| formula | functional | interface energy E_int [J/m^2] |
|---|---|---|
| Mg2Au/AlAs(001) Schottky junction | ML-r²SCAN | 0.60 |
| HfSi/ZnO(10-10) Schottky junction | ML-r²SCAN | -1.07 |
| ScCu2Ga on GaAs(001) | ML-r²SCAN | 0.11 |
| YIr2/diamond(110) Schottky junction | ML-r²SCAN | 4.46 |
| WC/InP(110) Schottky junction | ML-r²SCAN | 2.35 |
| GdSi/GaN(10-10) Schottky junction | ML-r²SCAN | 0.69 |
| Ti3AlC2/GaP(100) Schottky junction | ML-r²SCAN | -0.98 |
| MgY/AlGaN2(000-1) Schottky junction | ML-r²SCAN | -0.75 |
| VNi2Ga/O-terminated diamond(111) Schottky junction | ML-r²SCAN | -4.39 |
| Ir on 6H-SiC(0001) | ML-r²SCAN | 0.13 |
| Ni2P/Ge(111) Schottky junction | ML-r²SCAN | 0.65 |
| NiSb/InAs(100) Schottky junction | ML-r²SCAN | 0.83 |
| ZrB2/CdTe(001) Schottky junction | ML-r²SCAN | 1.64 |
| CrSi on GaN(000-1) | ML-r²SCAN | 1.88 |
| NbH2/AlP(001) Schottky junction | ML-r²SCAN | 0.98 |
| La5Si3/AlAs(001) Schottky junction | ML-r²SCAN | -0.88 |
| NiSb/BeTe(110) Schottky junction | ML-r²SCAN | 0.98 |
| ScGa2/ZnSe(001) Schottky junction | ML-r²SCAN | -0.11 |
| VNi2/F-terminated diamond(100) Schottky junction | ML-r²SCAN | -1.40 |
| NbSi2/c-BN(110) Schottky junction | ML-r²SCAN | 3.98 |
| α-FeSi2 on 6H-SiC(000-1) | ML-r²SCAN | 1.47 |
| GdSi on ZnO(10-10) | ML-r²SCAN | -2.17 |
| HfPd3/CdZnTe2(110) Schottky junction | ML-r²SCAN | 1.06 |
| YIr/AlN(10-10) Schottky junction | ML-r²SCAN | 1.40 |